melt-quenched amorphous hafnium niobium titanium oxide (Nb/(Hf+Nb+Ti) = 0.42, Ti/(Hf+Nb+Ti) = 0.07); ML-r2SCAN+rVV10 (remark: a learned potential made the glass); density (d): 6.75 g/cm³
melt-quenched amorphous Ge-Te-Sb (45 at.% Te and 5 at.% Sb, balance Ge); ML-r2SCAN+rVV10 (remark: a learned potential made the glass); density (d): 5.54 g/cm³
a-ZrAl (atomic ratio Zr:Al = 90:10); ML-r²SCAN (remark: a learned potential made the glass); density (d): 6.26 g/cm³
melt-quenched amorphous niobium zirconium silicon oxide (Zr/(Nb+Zr+Si) = 0.32, Si/(Nb+Zr+Si) = 0.19); ML-r2SCAN+rVV10 (remark: a learned potential made the glass); density (d): 4.30 g/cm³
melt-quenched amorphous boron aluminum magnesium oxide (B0.83Al0.11Mg0.06O1.47); ML-r2SCAN+rVV10 (remark: a learned potential made the glass); density (d): 2.05 g/cm³
melt-quenched amorphous AlZrON (26 at.% Al, 12.2 at.% Zr, 58.7 at.% O and 3.1 at.% N); ML-r2SCAN+rVV10 (remark: a learned potential made the glass); density (d): 4.05 g/cm³
melt-quenched amorphous bismuth oxide; ML-r2SCAN+rVV10 (remark: a learned potential made the glass); density (d): 8.33 g/cm³
melt-quenched amorphous silicon strontium germanium oxide (Si0.87Sr0.08Ge0.05O1.92); ML-r2SCAN+rVV10 (remark: a learned potential made the glass); density (d): 2.52 g/cm³
amorphous C60Ti21Bi19 oxide; ML-r2SCAN+rVV10 (remark: a learned potential made the glass); density (d): 4.54 g/cm³
melt-quenched amorphous hafnium aluminum zirconium oxide (Al/(Hf+Al+Zr) = 0.25, Zr/(Hf+Al+Zr) = 0.05); ML-r2SCAN+rVV10 (remark: a learned potential made the glass); density (d): 8.09 g/cm³
melt-quenched amorphous zirconium bismuth oxide (Bi/(Zr+Bi) = 0.39); ML-r2SCAN+rVV10 (remark: a learned potential made the glass); density (d): 6.78 g/cm³
amorphous Ge16Te43As20Se21; ML-r2SCAN+rVV10 (remark: a learned potential made the glass); density (d): 5.01 g/cm³
amorphous Ta46Al29Hf25 oxide; ML-r2SCAN+rVV10 (remark: a learned potential made the glass); density (d): 7.18 g/cm³
amorphous In47Ge42W11 oxide; ML-r2SCAN+rVV10 (remark: a learned potential made the glass); density (d): 5.82 g/cm³
melt-quenched amorphous titanium bismuth hafnium oxide (Ti0.76Bi0.12Hf0.12O1.94); ML-r2SCAN+rVV10 (remark: a learned potential made the glass); density (d): 5.41 g/cm³
amorphous Si85Zr10Cs5 oxide; ML-r2SCAN+rVV10 (remark: a learned potential made the glass); density (d): 2.57 g/cm³
amorphous Ca43Ba36La21 oxide; ML-r2SCAN+rVV10 (remark: a learned potential made the glass); density (d): 4.72 g/cm³
amorphous Fe54Ba46 oxide; ML-r2SCAN+rVV10 (remark: a learned potential made the glass); density (d): 5.26 g/cm³
melt-quenched amorphous Se-Ge-As (19 at.% Ge and 7 at.% As, balance Se); ML-r2SCAN+rVV10 (remark: a learned potential made the glass); density (d): 4.18 g/cm³
melt-quenched amorphous S-As-Ge (20 at.% As and 15 at.% Ge, balance S); ML-r2SCAN+rVV10 (remark: a learned potential made the glass); density (d): 2.83 g/cm³
melt-quenched amorphous S-Se-Zn (18 at.% Se and 10 at.% Zn, balance S); ML-r2SCAN+rVV10 (remark: a learned potential made the glass); density (d): 2.68 g/cm³
melt-quenched amorphous tantalum tellurium boron oxide (Ta0.76Te0.15B0.09O2.335); ML-r2SCAN+rVV10 (remark: a learned potential made the glass); density (d): 6.82 g/cm³
melt-quenched amorphous Ge-Te-Sb (28 at.% Te and 13 at.% Sb, balance Ge); ML-r2SCAN+rVV10 (remark: a learned potential made the glass); density (d): 5.52 g/cm³
melt-quenched amorphous hafnium aluminum tungsten oxide (Al/(Hf+Al+W) = 0.38, W/(Hf+Al+W) = 0.03); ML-r2SCAN+rVV10 (remark: a learned potential made the glass); density (d): 7.49 g/cm³
melt-quenched amorphous AlHfON (22.1 at.% Al, 16 at.% Hf, 55 at.% O and 6.8 at.% N); ML-r2SCAN+rVV10 (remark: a learned potential made the glass); density (d): 6.39 g/cm³
melt-quenched amorphous BLaYON (21.3 at.% B, 16.2 at.% La, 5.1 at.% Y, 44.2 at.% O and 13.2 at.% N); ML-r2SCAN+rVV10 (remark: a learned potential made the glass); density (d): 4.76 g/cm³
melt-quenched amorphous gallium silicon tungsten oxide (Si/(Ga+Si+W) = 0.23, W/(Ga+Si+W) = 0.21); ML-r2SCAN+rVV10 (remark: a learned potential made the glass); density (d): 4.50 g/cm³
amorphous Hf64La36 oxynitride with 77% N; ML-r2SCAN+rVV10 (remark: a learned potential made the glass); density (d): 8.53 g/cm³
melt-quenched amorphous YCaON (40.06 at.% Y, 0.82 at.% Ca, 55.58 at.% O and 3.55 at.% N); ML-r2SCAN+rVV10 (remark: a learned potential made the glass); density (d): 5.02 g/cm³
a-Co-Fe-B-Zr (11 at.% Fe, 10 at.% B and 10 at.% Zr, balance Co); ML-r²SCAN (remark: a learned potential made the glass); density (d): 8.19 g/cm³
melt-quenched amorphous Fe-N-Nb-C (20 at.% N, 8 at.% Nb and 5 at.% C, balance Fe); ML-r²SCAN (remark: a learned potential made the glass); density (d): 7.27 g/cm³
melt-quenched amorphous niobium titanium barium oxide (Ti/(Nb+Ti+Ba) = 0.33, Ba/(Nb+Ti+Ba) = 0.29); ML-r2SCAN+rVV10 (remark: a learned potential made the glass); density (d): 4.65 g/cm³